According to ML-r2SCAN meta-GGA, HfCNi<sub>2</sub>H<sub>6</sub> in No. 38 has a shear modulus of 44.9 GPa.
At the ML-DFT (PBEsol) level, the Pd<sub>3</sub>SmS<sub>4</sub> (110) surface in No. 223 shows a surface energy of 0.97 J/m².
At the ML-HSE06 hybrid DFT level, a vacant N site in Ba<sub>3</sub>CoC<sub>3</sub>N<sub>3</sub> in No. 176 (remark: further charges may be stable) shows a transition level above valence band (0/-1) of 1.06 eV.
According to ML-r2SCAN+rVV10, ThSe<sub>3</sub> in bilayer form (remark: this method failed a lab check) has a work of separation of 0.277 J/m².
At the ML-HSE06 hybrid DFT level, TiNaF<sub>5</sub> in No. 15 shows an electronic permittivity of 2.11.
At the ML-RPBE level, the In<sub>5</sub>Fe<sub>6</sub>Mn (010) surface in No. 65 shows an adsorption energy of H by RPBE of -0.31 eV.
At the ML-HSE06 hybrid DFT level, Ta<sub>6</sub>LuLiO<sub>17</sub> in No. 99 shows an electronic permittivity of 4.45.
At the ML-r2SCAN meta-GGA level, BaCuO<sub>2</sub> in No. 14 shows a bulk modulus of 87 GPa.
At the ML-r2SCAN meta-GGA level, the Ag<sub>4</sub>YPo<sub>3</sub>TeH<sub>4</sub> (03-2) surface in No. 1 shows a surface energy of 0.25 J/m².
At the ML-r2SCAN meta-GGA level, the interface between crystalline NbAlC<sub>2</sub> and a-HfO<sub>2</sub> (remark: a learned potential made the glass; this method failed a lab check) shows an effective work function of 3.66 eV.
At the ML-r2SCAN with hybrid band edges level, InAs with an a-Zn<sub>0.8</sub>Si<sub>0.2</sub>O<sub>1.2</sub> overlayer (remark: a learned potential made the glass; this method failed a lab check) shows an electron barrier of 1.71 eV.
According to ML-HSE06 + SOC, the AlP/Al<sub>0.9375</sub>Ga<sub>0.0625</sub>As<sub>0.9375</sub>Sb<sub>0.0625</sub> heterojunction, coherently strained to (001)-oriented GaAs (remark: this method failed a lab check) has a hole barrier from the first layer into the second of -0.57 eV.
At the ML-r2SCAN+rVV10 level, amorphous As37Ge40Te23 (remark: a learned potential made the glass) shows a Young's modulus of 36.9 GPa.
At the ML-r2SCAN+U level, CeMn2SnO6 in R3 shows a predicted band gap of 1.12 eV.
According to ML-r2SCAN meta-GGA, the Ni<sub>12</sub>B<sub>3</sub>P (231) surface in No. 82 has a surface energy of 2.29 J/m².
At the ML-r2SCAN+rVV10 with HSE06 band edges level, a hexagonal MoC(11-20) contact on monoclinic As<sub>2</sub>Se<sub>3</sub>(010) (remark: this method failed a lab check) shows an electron barrier of 1.26 eV.
According to ML-GW (G0W0 from r2SCAN), PdBa<sub>4</sub>P<sub>2</sub> in No. 122 has a predicted band gap of 1.32 eV.
At the ML-r2SCAN meta-GGA level, W<sub>6</sub>Ho<sub>2</sub>NdPr<sub>3</sub>N<sub>18</sub> in No. 146 shows a mean electron effective mass of 0.95 electron masses.
At the ML-r2SCAN meta-GGA level, amorphous Si<sub>0.61</sub>La<sub>0.39</sub>O<sub>1.8</sub> (remark: a learned potential made the glass) shows a formation energy of -3.26 eV/atom.
At the ML-r2SCAN meta-GGA level, UAl<sub>6</sub>O<sub>12</sub> in No. 148 shows a shear modulus of 107 GPa.
At the ML-r2SCAN meta-GGA level, ZnPdAl<sub>2</sub> in No. 225 shows a plasma frequency of 6.90 eV.
At the ML-r2SCAN meta-GGA level, a neutral vacant S site in Ta<sub>2</sub>BaS<sub>6</sub> in No. 55 (S-rich) shows a formation energy of 1.81 eV.
At the ML-r2SCAN+rVV10 level, Ag6TeS2 in P4/mnc shows a formation energy of -0.07 eV per atom.
At the ML-r2SCAN+rVV10 level, ScH<sub>2</sub>Br in No. 166 shows a mean electron effective mass of 1.03 electron masses.
At the ML-r2SCAN with HSE06 band edges level, MgEr on N-terminated diamond(001) (remark: this method failed a lab check; 4f levels left out) shows an electron barrier of 3.65 eV.
According to ML-r2SCAN+rVV10 with HSE06 band edges, the As(0001)/single-layer PtS<sub>2</sub> junction (remark: this method failed a lab check) has an electron barrier of 0.43 eV.
At the ML-r2SCAN meta-GGA level, the InBiLi<sub>2</sub>Te<sub>4</sub> (001) surface in No. 13 shows a surface energy of 0.24 J/m².
At the ML-r2SCAN meta-GGA level, amorphous Bi<sub>0.52</sub>Ti<sub>0.27</sub>Ca<sub>0.21</sub>O<sub>1.53</sub> (remark: a learned potential made the glass) shows a static dielectric constant of 23.2.
At the ML-r2SCAN meta-GGA level, Mg2Ge2BiSe6O in P6/mmm shows a bulk modulus of 36.1 GPa.
According to ML-HSE06 + SOC, the Zn<sub>0.6875</sub>Mg<sub>0.3125</sub>S<sub>0.625</sub>Te<sub>0.375</sub>/AlAs<sub>0.625</sub>P<sub>0.375</sub> heterojunction, coherently strained to (110)-oriented GaAs (remark: this method failed a lab check) has an electron barrier from the first layer into the second of -0.12 eV.
At the ML-r2SCAN meta-GGA level, amorphous B31Ni57Zr12 (remark: a learned potential made the glass) shows a density of 7.68 g/cm³.
At the ML-r2SCAN+rVV10 level, Li8PbCd3Sn4S15 in Pm shows a hole mass of 1.28 m_e.